Task: estimate the ML-r2SCAN+rVV10 result for Ru(0001) in contact with TaN-terminated Ta$_2$N(11$\bar{2}$1) (remark: this method failed a lab check).
Answer: interface separation energy 4.96 J/m²